# A fitted model's guesses for possibly hypothetical materials

crystal & functional & remark & electron barrier [eV] \\
\hline
Mg3La/AlN(0001) & ML-r2SCAN with HSE06 band edges & this method failed a lab check & 2.52 \\
NiP/SiGe(100) & ML-r2SCAN with HSE06 band edges & this method failed a lab check & 0.72 \\
EuSi2/Ge(100) & ML-r2SCAN with HSE06 band edges & this method failed a lab check & 0.46 \\
Zr3Au/InAs(110) & ML-r2SCAN with HSE06 band edges & this method failed a lab check & -0.45 \\